Machine-learning estimates, not calculations

Crystal & Method & Remark & Result \\
\hline
Pm-3n W(110) on I41/amd Mo2N(001) & estimated r2SCAN+rVV10 & - & ideal work of separation (W$_{sep}$) 4.2 J m-2 \\
rhombohedral Ni$_{3}$Se$_{2}$(01$\bar{1}$2)/orthorhombic RuAs$_{2}$(001) & estimated r2SCAN+rVV10 & this method failed a lab check: work of separation & ideal work of separation (W$_{sep}$) 1.2 J m-2 \\
tetragonal Cu$_{2}$WS$_{4}$(001)/cubic YN(100) & estimated r2SCAN+rVV10 & - & ideal work of separation (W$_{sep}$) 0.5 J m-2 \\
cubic YbHg(110)/tetragonal CoPt(101) & estimated r2SCAN+rVV10 & - & ideal work of separation (W$_{sep}$) 2.9 J m-2 \\
Li(110) on a TiSi$_{2}$(001) (C54 type) substrate & estimated r2SCAN+rVV10 & this method has passed no lab check, and failed one on pairs that react & separation work 1.7 J m-2 \\
L12 Ni$_{3}$Si(100)/rocksaline MgMoN$_{2}$(0001) & estimated r2SCAN+rVV10 & this method failed a lab check: work of separation & ideal work of separation (W$_{sep}$) 2.5 J m-2 \\
cubic MgAu(100)/orthorhombic Ca$_{3}$GeO(121) & estimated r2SCAN+rVV10 & this method failed a lab check: work of separation & ideal work of separation (W$_{sep}$) 1.6 J m-2 \\
tetragonal BaTiO$_{3}$(110)/tetragonal InGaP$_{2}$(100) [zincblende (110)] & estimated r2SCAN+rVV10 & - & ideal work of separation (W$_{sep}$) 1.2 J m-2 \\
tetragonal MoSi$_{2}$(101)/hexagonal Cd(10$\bar{1}$0) & estimated r2SCAN+rVV10 & - & ideal work of separation (W$_{sep}$) 1.7 J m-2 \\
β-W(100)/cubic Ge(111) & estimated r2SCAN+rVV10 & this method failed a lab check: work of separation & ideal work of separation (W$_{sep}$) 3.5 J m-2 \\
tetragonal Nb$_{5}$Ge$_{3}$(110)/cubic C(110) & estimated r2SCAN+rVV10 & this method failed a lab check: work of separation & ideal work of separation (W$_{sep}$) 5.2 J m-2 \\
hexagonal LaGa$_{2}$(0001)/hexagonal BaAg$_{5}$(0001) & estimated r2SCAN+rVV10 & - & ideal work of separation (W$_{sep}$) 1.8 J m-2 \\